PbSe(100) [Fm-3m] deposited on SrBi2Ta2O9(100) [Cmc21] was studied in ML-r2SCAN+rVV10 with HSE06 band edges, where its valence band step from SrBi2Ta2O9 to PbSe equals 3.02 eV. Within ML-r²SCAN, the CoCuTe(101) surface (space group #74) is found to have a surface energy γ of 0.34 J/m2. Within ML-r2SCAN+rVV10, Sb0.44Se0.44As0.06Ge0.06 glass (remark: a learned potential made the glass) is found to have a modulus of elasticity of 22.7 GPa. Hf0.93Ca0.07O1.93 glass was studied in ML-r²SCAN (remark: a learned potential made the glass), where its low-frequency dielectric constant equals 18.7. Pt2B(10-10) [P63/mmc] on a Ga7Te10(01-12) [R32] substrate was studied in ML-r2SCAN+rVV10 with HSE06 band edges (remark: this method failed a lab check), where its Ec − EF at the interface equals 0.99 eV. Within an ML model of a dielectric-dependent hybrid with spin–orbit coupling, Sr0.5Pb0.5Hf0.25Ti0.75O3/Ba0.5Sr0.5Hf0.25Ti0.75O3 on LaScO3(001) (remark: this method failed a lab check) is found to have a valence band step from Ba0.5Sr0.5Hf0.25Ti0.75O3 to Sr0.5Pb0.5Hf0.25Ti0.75O3 of 0.69 eV. Within ML-r²SCAN, AgBiSe3Zn (space group #122) is found to have a clamped-ion permittivity ε∞ computed with the r2SCAN functional of 9.9. GdB6 on F-terminated diamond(111) was studied in ML-r2SCAN with HSE06 band edges (remark: this method failed a lab check; 4f levels left out), where its Ec − EF at the interface equals 0.46 eV. Within ML-r²SCAN, CaCuSn (space group #38) is found to have a plasma energy of 3.45 eV. Within ML-r2SCAN+rVV10, Br2Mg (space group #166) is found to have a conduction-band effective mass of 0.32 m_e. CaLa2Na9 (space group R-3m) was studied in ML-r²SCAN, where its plasma energy equals 2.34 eV. Within ML-DD-RSH-CAM, the point defect Li_K in Bi2K4O5 (space group #2) (remark: further charges may be stable) is found to have a (0/-1) level relative to the valence band maximum of 4.48 eV. KNdO2 (space group R-3m) was studied in ML-r2SCAN+rVV10, where its r2SCAN-BTE orientationally averaged lattice thermal conductivity at room temperature in the isotopically pure limit equals 6.8 W/m·K. Within ML-r²SCAN, Au4La3Y4 (space group #71) is found to have a plasma energy of 2.41 eV. Mg4HfN4 (space group R-3m) was studied in ML-r²SCAN, where its G-modulus equals 68 GPa. C30H22N8O2 (space group #2) was studied in ML-r2SCAN+rVV10, where its G-modulus equals 5.8 GPa. Within ML-r²SCAN, Be3Cu12Ni6P8 (space group #72) is found to have a B0 of 156 GPa. Within ML-r2SCAN with HSE06 band edges, the point defect Mn_Te in BaO9Te4 (space group #15) (in the growth regime where the defect forms most readily) (remark: further charges may be stable) is found to have a defect formation enthalpy with the Fermi energy at midgap of 1.51 eV. Within ML-r2SCAN with HSE06 band edges, vanadium on the Ge site in Ge2O6Si (space group #15) (in the growth regime where the defect forms most readily) (remark: further charges may be stable) is found to have a defect formation enthalpy with the Fermi energy at midgap of 0.47 eV. Hf2Si(101) [I4/mcm] on V2GaC(0001) [P63/mmc] was studied in ML-r2SCAN+rVV10 (remark: this method failed a lab check), where its ideal work of separation (W_sep) equals 4.15 J/m2. Within ML-r2SCAN+rVV10 with HSE06 band edges, single-layer GeS/Pt(110) (remark: this method failed a lab check) is found to have an Ec − EF at the interface of 1.02 eV. AsGeN2V4 (space group #187) was studied in ML-r²SCAN, where its plasma energy equals 3.06 eV. HfRu2Ti (space group #225) was studied in ML-r²SCAN, where its predicted band-gap energy equals 0.00 eV. AsBa4Se3 (space group #139) was studied in ML-HSE06, where its predicted band-gap energy equals 0.14 eV.